Properties predicted by machine learning for possibly hypothetical materials.

crystal	space group	system	method	remark	result
tetragonal Ca(BF4)2	I41/acd	-	ML-DFT (r2SCAN)	-	hole effective mass 14.8 mₑ
orthorhombic ZnBiP14(101)	Pnma	-	ML-DFT (r2SCAN)	-	WF 4.83 eV
hexagonal Ir3Au2In3	P-62m	-	ML-DFT (r2SCAN)	-	formation enthalpy -0.06 eV atom⁻¹
tetragonal CaAgSF	P4/nmm	S-on-F antisite	ML-r2SCAN with HSE06 band edges	further charges may be stable	(0/-1) acceptor level above the valence band 0.48 eV